Approximate values: calculated results with some random noise added.

At the approximate r2SCAN+rVV10 with HSE06 band edges level, the CBO (Bi₂MoO₆ relative to AlP) for a Pca2₁ Bi₂MoO₆ (100)/F4̄3m AlP (100) junction is -0.33 eV.
For reference, the approximate r2SCAN+rVV10 with HSE06 band edges CBO (RuSe₂ relative to MgO) for Pa-3 RuSe2(100) on Fm-3m MgO(100) is about -4.58 eV.
[approximate r2SCAN+rVV10 with HSE06 band edges] The CBO (BaTiO₃ relative to ZnS) for P4mm BaTiO3(100) on F-43m ZnS(110) is 0.12 eV.
System: a P2₁ HfZrO₄ (001) [ferroelectric hafnia (100)]/P4₁2₁2 SiO₂ (001) junction; functional: approximate r2SCAN+rVV10 with HSE06 band edges; CBO (HfZrO₄ relative to SiO₂): about 0.3 eV.
Property: CBO (NiTiO₃ relative to HfO₂); system: R-3 NiTiO3(10-11) on Pca21 HfO2(100); approximate r2SCAN+rVV10 with HSE06 band edges value: -1.30 eV.
The approximate r2SCAN+rVV10 with HSE06 band edges value of the CBO (GaP relative to GaSb) for a F4̄3m GaP (110)/F4̄3m GaSb (110) junction is about 0.8 eV.
Evaluating the CBO (InSb relative to CdTe) for a F4̄3m InSb (110)/F4̄3m CdTe (110) junction with approximate r2SCAN+rVV10 with HSE06 band edges gives -0.80 eV.
The CBO (AlAs relative to LaYO₃) that approximate r2SCAN+rVV10 with HSE06 band edges assigns to a F4̄3m AlAs (100)/Pnma LaYO₃ (100) junction is -1.55 eV.
The table lists the approximate r2SCAN+rVV10 with HSE06 band edges CBO (Sr₂TiO₄ relative to Si₃N₄) for an I4/mmm Sr₂TiO₄ (001)/P31c Si₃N₄ (101̄0) junction as -3.93 eV.
Result for an I222 Ag₂BaSnS₄ (010)/Pmn2₁ Ag₃PSe₄ (010) junction, approximate r2SCAN+rVV10 with HSE06 band edges level, CBO (Ag₂BaSnS₄ relative to Ag₃PSe₄): -0.06 eV.
For the CBO (FeGa₃ relative to SiB₃) of a P4₂/mnm FeGa₃ (001)/Imma SiB₃ (100) junction, approximate r2SCAN+rVV10 with HSE06 band edges yields about 0.3 eV.
If you need the CBO (Bi₂OS₂ relative to Cu₂ZnSiTe₄) for a P4/nmm Bi₂OS₂ (001)/I4̄2m Cu₂ZnSiTe₄ (001) junction, approximate r2SCAN+rVV10 with HSE06 band edges gives -1.28 eV.
As for a Pnma Ca₂Ge (100)/P6₃/mmc WSe₂ (0001) junction, the CBO (Ca₂Ge relative to WSe₂) with approximate r2SCAN+rVV10 with HSE06 band edges comes out at 0.57 eV.
Here the CBO (Lu₂O₃ relative to ZnSe) for Ia-3 Lu2O3(110) on F-43m ZnSe(110) is given by approximate r2SCAN+rVV10 with HSE06 band edges as about 1.8 eV.
Using approximate r2SCAN+rVV10 with HSE06 band edges, we find that the CBO (Mg₃Sb₂ relative to VS₄) for a P3̄m1 Mg₃Sb₂ (0001)/C2/c VS₄ (111̄) junction is 0.41 eV.
This section concerns a P4/nmm CaHBr (001)/I4̄2d AgInTe₂ (110) junction, whose CBO (CaHBr relative to AgInTe₂) in approximate r2SCAN+rVV10 with HSE06 band edges is about 1.98 eV.
For reference, the approximate r2SCAN+rVV10 with HSE06 band edges CBO (CdSe relative to GaS) for a P6₃mc CdSe (101̄0)/P6₃/mmc GaS (0001) junction is -0.85 eV.
